Estimates, from a fitted model

Columns: ML-estimated volume per atom [Å^3]; ML-estimated enthalpy of formation [eV per atom]
NaMoH₅C₆N₄O₂, 11.90 -0.31
CeNi5As3, 14.51 -0.63
copper(II) gallate (Fd3̄m), 10.25 -1.84
Be₂Sn₂Sb₃P, 24.9 -0.09
NdFeSiBi₂O₈, 13.66 -2.29
BaSc2CuO5, 12.69 -3.07
Sr₄TmB₃O₁₀, 13.40 -3.25
Rb₃Sr₂Be₂PbCl₁₃, 27.8 -2.11